Cd2ZnTe3 (space group Cc, no. 9), In_Zn, in the growth regime where the defect forms most readily / ML-r²SCAN+rVV10 with HSE06 band edges (remark: further charges may be stable) / formation energy with the Fermi level at midgap 0.1 eV